Surrogate-model predictions

crystal; symmetry; case; theory; result
rhombohedral perovskite LaAlO₃; -; defect pair of a Ge dopant on an Al site and an Ag dopant on an Al site; surrogate HSE06 hybrid DFT; binding energy (positive if they attract) (Fermi level at the valence band's top) -0.18 eV
2H-WSe₂; P6₃/mmc, #194; defect pair of the N interstitial and a Mg dopant on a W site; ML-HSE06 hybrid DFT; binding energy (positive if they attract) (Mg_W(-2) + N_i(+1) → Mg_W–N_i(-1)) 2.21 eV
wurtzite AlN; P63mc; I on N's site next to Ti on Al's site; ML-estimated HSE06 hybrid DFT; binding energy (positive if they attract) (I_N(0) + Ti_Al(-1) → I_N–Ti_Al(-1)) 1.21 eV
cubic diamond (C); -; defect pair of the N interstitial and a substitutional Be impurity; ML-predicted HSE06 hybrid DFT; binding energy (positive if they attract) (Be_C(-1) + N_i(+1) → Be_C–N_i(0)) 4.56 eV